Estimates, from a fitted model

Columns: ML-estimated index of refraction; ML-estimated band gap [eV]; ML-estimated formation enthalpy [eV/atom]; ML-estimated melting temperature [K]
Co2 Nb1 O7 Sc1: 2.4 1.80 -2.39 2000
H2 O8 Rb1 Sb2 Sc1 (#15): 1.8 3.72 -2.02 1300
Ga2 N4 Sr3 (#52): 2.4 2.37 -0.83 1600
Cl1 Ho1 Se1: 2.2 3.04 -2.32 1600
Mg0.09Cu0.91Ti2O5: 2.4 2.21 -2.73 1800
As2 H8 Mn2 O12 Se3: 1.8 3.42 -1.22 710
Pb3Fe2Ge4O14: 2.1 2.57 -1.68 1300
thionyl chloride: 1.7 4.40 -0.58 200
Al1 C4 O9 Rb1 S7: 1.7 4.02 -1.06 540
Ag1 Cr1 O6 Ti2: 2.5 1.98 -2.58 1700
Rb2CCl6: 1.6 5.03 -1.33 590
F2 Ni7 O12 Pb3: 2.4 1.86 -1.28 1500
Cs3 Eu1 F6: 1.4 4.79 -3.41 1200
Mg3Sn3SeO11: 1.8 4.34 -2.15 1700
Br1 Li1 O6 P4: 1.7 5.26 -1.91 680
Gd1 Li1 O8 W2: 2.0 4.58 -2.69 1500
PrP4HO12: 1.6 7.60 -2.61 1000
ordered Bi2Te1.75Se1.25: 6.0 0.24 -0.21 900
AlCdCCl4O: 1.6 4.84 -1.40 560
Ca2Fe0.9In0.1O3Br: 2.0 2.15 -2.59 1600
Pb0.05Ba0.95CuSi2O6: 1.7 3.00 -2.77 1600
Hg1 In6 Ni1 S1 Te10: 3.3 0.65 -0.37 950
Cs1 F6 Hg1 Sc1: 1.5 5.33 -3.10 960
F4 H8 N2 Zn1 (#62): 1.4 7.11 -1.26 540